A Mo_Nd center in beta-Mo2NdRbO8 was studied in ML-DD-RSH-CAM (remark: further charges may be stable; 4f levels left out), where its ε(0/1-) − Ev equals 6.35 eV. A v_Te center in Cs2Te (P42/mnm) was studied in ML-DD-RSH-CAM (remark: further charges may be stable), where its ε(0/1-) − Ev equals 3.53 eV. A P_N center in GaCa6N5 (P63/mcm) was studied in ML-r2SCAN with HSE06 band edges (remark: further charges may be stable), where its ε(0/1-) − Ev equals 1.98 eV. A H_i center in Mo4La3O16F (P-1) was studied in ML-r2SCAN with HSE06 band edges (remark: further charges may be stable), where its ε(0/1-) − Ev equals 4.62 eV.